monoclinic La4Zr3O12 (#11) | ML-r²SCAN with spin–orbit coupling | bandgap (r2SCAN, SOC included) 4.2 eV
monoclinic Li5TaO5 (#12), Eu incorporated on the Li sublattice, under the most favorable growth conditions for the defect | ML-r²SCAN with HSE06 band edges (remark: further charges may be stable) | ΔEf(q = +2) with the Fermi energy at the VBM -4.5 eV